Approximate values: calculated results with some random noise added.

When a tantalum–vacancy defect pair (TaHf–VZr) in HZO (HfZrO4) (Pc, No. 7, alloy with ordered site occupancy) (remark: Ta_Hf–v_Zr can rearrange into a lower defect) is treated with approximate DFT-r2SCAN, the metastable double acceptor level (2-/1-) above Ev is 0.79 eV.
Evaluating the metastable triple acceptor level (3-/2-) above Ev for a magnesium–hydrogen defect pair (Mg(Zr)–H(i)) in monoclinic zirconium dioxide with approximate DFT-HSE06 gives 3.62 eV.
The approximate DFT-HSE06 functional places the metastable triple acceptor level (3-/2-) above Ev for a boron–nitrogen defect pair (B(Al)–N(i)) in wurtzite aluminum nitride (remark: the host may rearrange around B_Al–N_i(-3); B_Al–N_i(-3) may not be converged) at 4.34 eV.
The short answer is that the approximate DFT-HSE06 metastable transition level (3+/4+) above Ev for N on O's site in ZrSiO4 (I41/amd) (remark: the host may rearrange around N_O(+4)) is 1.8 eV.
If you need the metastable double acceptor level (2-/1-) above Ev for a germanium–magnesium defect pair (GeAl–MgAl) in 2H-aluminum nitride, approximate DFT-HSE06 gives about 5.1 eV.
The metastable transition level (3+/4+) above Ev obtained with approximate DFT-HSE06 for a nitrogen atom occupying an oxygen lattice site (NO) in hafnon (hafnium silicate) is 0.8 eV.
For a fluorine atom occupying an oxygen lattice site (FO) in theta-aluminum oxide, the metastable acceptor level (1-/0) above Ev at the approximate DFT-r2SCAN level of theory is about 4.7 eV.
Checked the approximate PBE0 metastable double acceptor level (2-/1-) above Ev for a vacancy on the scandium sublattice (VSc) in bixbyite scandia and got about 2.2 eV.
The approximate DFT-r2SCAN number for the metastable transition level (3+/4+) above Ev of a fluorine–nitrogen defect pair (FO–NO) in monoclinic zirconium dioxide is 0.55 eV.
At the approximate PBE0 level, the metastable triple donor level (2+/3+) above Ev for C on O's site in monoclinic HfO2 (P21/c) is about 3.0 eV.
The table lists the approximate DFT-r2SCAN metastable acceptor level (1-/0) above Ev for a lithium interstitial defect (Li(i)) in monoclinic hafnia (remark: some electrons of Li_i(-1) may be the host's own) as about 4.82 eV.
The predicted metastable double acceptor level (2-/1-) above Ev for a tantalum–vacancy defect pair (TaHf–VHf) in HZO (HfZrO4) (Pc, No. 7, alloy with ordered site occupancy), using approximate DFT-r2SCAN, is about 1.02 eV.
For reference, the approximate DFT-HSE06 metastable double donor level (1+/2+) above Ev for an oxygen–phosphorus defect pair (ON–PSi) in beta-silicon nitride is 2.1 eV.
With exchange and correlation described by approximate DFT-HSE06, the metastable donor level (0/1+) above Ev for W on Hf's site next to a vacancy of Hf in HfZrO4 (Pc, an ordered alloy) (remark: the host may rearrange around W_Hf–v_Hf(+1); W_Hf–v_Hf can rearrange into a lower defect; a level of W_Hf–v_Hf may be missing) is about 1.66 eV.
The metastable acceptor level (1-/0) above Ev for an aluminum–boron defect pair (AlMg–BMg) in rock-salt magnesium oxide (remark: Al_Mg–B_Mg(-1) has rearranged away from the named sites; Al_Mg–B_Mg can rearrange into a lower defect), according to approximate DFT-r2SCAN, is 5.41 eV.
Here the metastable acceptor level (1-/0) above Ev for a strontium–hydrogen defect pair (Sr(La)–H(i)) in hexagonal lanthana is given by approximate DFT-r2SCAN as about 4.5 eV.
